# Properties predicted by machine learning for possibly hypothetical materials

ML-r²SCAN+rVV10 gives BaSr2H4O [R-3m] (temperature: 300) an isotropic average of the lattice thermal conductivity tensor at 300 K without isotopic disorder (phonon Boltzmann equation, r2SCAN meta-GGA) of 4.9 W/(m K). ML-r2SCAN meta-GGA predicts that MgSc2O4 [Pnma] has an isotropic average of the lattice thermal conductivity tensor at 300 K without isotopic disorder (phonon Boltzmann equation, r2SCAN meta-GGA) of 3.6 W/(m K). ML-r²SCAN+U gives HgNi3O2(TeO3)2 [R-3m] (at 300 K) an isotope-pure lattice thermal conductivity (LTC) of 3.05 W/(m K). ML-r2SCAN meta-GGA gives Fr3PdH5 [P4/mbm] (at 300 K) an isotope-pure lattice thermal conductivity (LTC) of 0.77 W/(m K). ML-r²SCAN+rVV10 predicts that triclinic Bi4Na8RbK3 [P1] has an isotropic average of the lattice thermal conductivity tensor at 300 K without isotopic disorder (phonon Boltzmann equation, r2SCAN meta-GGA) of 0.43 W/(m K). ML-r2SCAN meta-GGA predicts that BaO2 [Pnna] (at 300 K) has an isotope-pure lattice thermal conductivity (LTC) of 2.05 W/(m K). ML-r2SCAN meta-GGA gives As2Te2O9 [Cc] (at 300 K) an isotope-pure lattice thermal conductivity (LTC) of 2.67 W/(m K). ML-r2SCAN meta-GGA predicts that orthorhombic PdIn2S4 [Pmmm] (at 300 K) has an isotope-pure lattice thermal conductivity (LTC) of 6.2 W/(m K). ML-r²SCAN+rVV10 gives monoclinic IrSrF6 [C2/c] (at 300 K) an isotope-pure lattice thermal conductivity (LTC) of 1.47 W/(m K). ML-r²SCAN+rVV10 predicts that monoclinic Bi3Tl2S4Br5 [C2/c] (at 300 K) has an isotope-pure lattice thermal conductivity (LTC) of 0.41 W/(m K). ML-r2SCAN meta-GGA gives Na5Ca4(AsO4)4F [I-4] (at 300 K) an isotope-pure lattice thermal conductivity (LTC) of 1.27 W/(m K). ML-r²SCAN+rVV10 predicts that tetragonal Ag3BAl2Se6 [I-4] (at 300 K) has an isotope-pure lattice thermal conductivity (LTC) of 0.54 W/(m K).